# Predictions of a model fitted to DFT (not calculations)

[ML-r2SCAN meta-GGA] intermetallic MgPd14Au (Amm2): bulk modulus = 171 GPa
[ML-r2SCAN+rVV10] LaBiAs2 (Cm): bulk modulus = 61 GPa